Values estimated by a neural network (not first-principles results)

1. amorphous Si–B–Ga–Al–O–N (29.8 at.% Si, 6.1 at.% B, 2.5 at.% Ga, 2.5 at.% Al, 24.8 at.% O and 34.3 at.% N): ML-r2SCAN with HSE06's shift (remark: a learned potential made the glass; this method failed a lab check) predicted optical gap E_opt from Tauc extrapolation 4.8 eV
2. tetragonal La6B5As9O30 (P4_2nm): ML-HSE06 hybrid DFT predicted band gap Eg 4.6 eV
3. hexagonal LiPb3SiS4I3 (21-31) (P6_3): ML-r2SCAN meta-GGA specific surface energy 0.2 J m-2
4. InAs/Cd0.6875Mg0.3125S on GaSb(001): ML-HSE06 + SOC (remark: this method failed a lab check) conduction band offset (Cd0.6875Mg0.3125S relative to InAs) 0.7 eV
5. monoclinic CsScAs4 (C2): ML-HSE06 hybrid DFT predicted band gap Eg 1.2 eV
6. AlP/In0.125Al0.125Ga0.75P interface, pseudomorphic on GaP(110): ML-HSE06 + SOC (remark: this method failed a lab check) conduction band offset (In0.125Al0.125Ga0.75P relative to AlP) 0.4 eV
7. orthorhombic Li2B3O4F3 (P2_12_12_1): ML-r2SCAN meta-GGA ε(0) 4.2
8. ZrRu (111)/RbF (100) contact: ML-r2SCAN+rVV10 with HSE06 band edges (remark: this method failed a lab check) n-type SBH 0.9 eV